Na$_{2}$Si$_{6}$S$_{13}$ in C2/m, at T = 300 K / ML-DFT (r2SCAN) / κ$_{lat}$ without phonon-isotope scattering 0.65 W m⁻¹ K⁻¹
LaNi$_{5}$/Si (111) contact / ML-DFT (r2SCAN) / interfacial energy γ -1.33 J/m²
ZnAlPSe in R3m, Li on Zn's site / ML-hybrid DFT (HSE06) (remark: further charges may be stable) / acceptor ionization energy (−/0) 0.41 eV
LiY$_{6}$Mg$_{22}$(10-14) slab in R3m / an ML model of the study of adsorption in HSE06 (starting from r2SCAN's structures) / DFT-HSE06 adsorption energy of atomic nitrogen -2.22 eV
R32 Ni3Se2(01-12) on I-42d ZnGeP2(110) / ML-r2SCAN+rVV10 with HSE06 band edges (remark: this method failed a lab check) / n-type Schottky barrier height 1.13 eV
NaLi$_{3}$In$_{7}$Te$_{6}$P$_{5}$ in P2$_{1}$ / ML-r2SCAN+rVV10 / effective hole mass 0.84 m_0
CeO in P-3, neutral vacant cerium site, Ce-rich conditions / ML-r2SCAN+U / formation energy 2.08 eV
Mn$_{2}$CdSb$_{4}$S$_{9}$ in Cmce / ML-hybrid DFT (HSE06) / ion-clamped dielectric constant 8.9
HfPtP(101) slab in Pnma / ML-DFT-PBEsol / surface formation energy 1.49 J/m²
Mn3Ge2Sb3Se6Br11 in P3m1 / ML-hybrid DFT (HSE06) / estimated bandgap energy 1.56 eV
Zn$_{3}$SeS$_{2}$ in I-4m2 / ML-DFT (r2SCAN) / low-frequency dielectric constant 8.9
Be$_{2}$Al$_{3}$Ga$_{6}$Cu in P4mm / ML-DFT (r2SCAN) / shear modulus 28.8 GPa
NiCuAs in P4/nmm / ML-DFT (r2SCAN) / shear modulus 33.8 GPa
TlAlSb$_{2}$ in P-4m2, silicon replacing antimony / ML-r2SCAN+rVV10 with HSE06 band edges (remark: further charges may be stable) / acceptor ionization energy (−/0) 0.02 eV
monolayer BiOCl on a ZrSiSe electrode / ML-r2SCAN+rVV10 / unrelaxed work of adhesion 0.22 J/m²
LaScV$_{2}$GeO$_{10}$ in I-4m2 / ML-hybrid DFT (HSE06) / estimated bandgap energy 4.36 eV